{"compound": "a-Fe21Ge37Si8Te34 (at.%)", "method": "ML-r²SCAN+rVV10", "remark": "a learned potential made the glass", "mean bond length ⟨d⟩ [Å]": 2.558}
{"compound": "a-ZrO2–TiO2–La2O3 (68 mol% ZrO2, 28.9 mol% TiO2, 3.1 mol% La2O3)", "method": "ML-r²SCAN+rVV10", "remark": "a learned potential made the glass", "mean bond length ⟨d⟩ [Å]": 2.117}
{"compound": "Fe52Co14B34 amorphous alloy (at.%)", "method": "ML-r2SCAN meta-GGA", "remark": "a learned potential made the glass", "mean bond length ⟨d⟩ [Å]": 2.374}
{"compound": "a-Zr0.42Si0.4Ca0.18O1.44N0.25", "method": "ML-r²SCAN+rVV10", "remark": "a learned potential made the glass", "mean bond length ⟨d⟩ [Å]": 2.052}